Surrogate-model predictions

{"formula": "cuprite (Cu2O)", "case": "complex of Sb on the Cu site and an extra, interstitial Co atom", "xc": "estimated HSE06", "binding energy associated with Sb_Cu(0) + Co_i(+1) → Sb_Cu–Co_i(+1) [eV]": 0.47}
{"formula": "rutile SnO2", "sg": "P42/mnm", "case": "single Ga atom replacing Sn adjacent to the Cu_i defect", "xc": "estimated HSE06", "neutral binding energy [eV]": 3.06}
{"formula": "diamond cubic Si", "sg": "Fd-3m", "case": "Ag replacing a Si atom next to a S_Si substitution", "xc": "ML-estimated HSE06", "binding energy (Fermi level at the valence band's top) [eV]": 1.26}
{"formula": "zincite (ZnO)", "case": "complex of arsenic on the zinc site and a Zn_i interstitial", "xc": "estimated HSE06", "complex binding energy, As_Zn(+1) + Zn_i(+2) → As_Zn–Zn_i(+3) [eV]": -0.67}
{"formula": "litharge-type SnO", "case": "nearest-neighbor pair of Mg in place of one Sn atom and substitutional Ge on the Sn sublattice", "xc": "ML-estimated HSE06", "neutral complex dissociation energy [eV]": 0.08}
{"formula": "θ-Al2O3", "case": "Be_i defect directly beside substitutional N on the O site", "xc": "ML-estimated HSE06", "binding energy (positive if they attract) (N_O(0) + Be_i(+2) → N_O–Be_i(+2)) [eV]": 0.16}
{"formula": "germanium", "case": "Cl_Ge-Ga_Ge complex", "xc": "ML-predicted HSE06", "binding energy (positive if they attract) (Cl_Ge(+2) + Ga_Ge(-1) → Cl_Ge–Ga_Ge(+1)) [eV]": 1.2}
{"formula": "zinc-blende BAs", "case": "substitutional Ge on the B site immediately neighbouring C occupying one As site", "xc": "ML-estimated HSE06", "pair binding energy at total charge 0 [eV]": 1}